ordered Ta1.5Nb1.5C2(0001) surface in P-3m1 was studied in ML-RPBE, where its E_ads of OH (RPBE) equals -1.77 eV. Within ML-RPBE, the (01-12) surface of Cu7NiGe3Se11 in R3m is found to have an E_ads of OH (RPBE) of 0.52 eV. The (001) surface of V4Ge2CN in P1 was studied in an ML model of the study of adsorption in HSE06+D4 (starting from r2SCAN's structures), where its adsorption energy ΔE_H calculated with HSE06+D4 equals -0.59 eV. Within an ML model of the study of adsorption in HSE06+D4 (starting from r2SCAN's structures), Ga2Ti2O7(111) surface in C2/m is found to have a CO adsorption energy (HSE06+D4) of -0.60 eV. Within ML-r²SCAN, Li5Si3(01-15) surface in R-3m is found to have a meta-GGA (r2SCAN) adsorption energy for *H of -0.50 eV. La2Ir3Si5(141) surface in Ibam was studied in ML-r²SCAN, where its meta-GGA (r2SCAN) adsorption energy for *S equals -2.12 eV. Ti3GeMoN11(1-10) surface in P-1 was studied in ML-RPBE, where its H adsorption energy (RPBE) equals -0.48 eV. GdPtIn(11-21) surface in P-62m was studied in ML-RPBE, where its S adsorption energy (RPBE) equals -1.99 eV.